Q: What does ML-r2SCAN meta-GGA give for the (0001) surface of Fe3V (P63/mmc)?
A: The surface energy is 2.48 J/m².

Q: What does ML-r2SCAN+rVV10 give for the monoclinic NaK₇Cs₁₄SbI₂₅ (11-1) surface (C2/m)?
A: The surface energy is 0.19 J/m².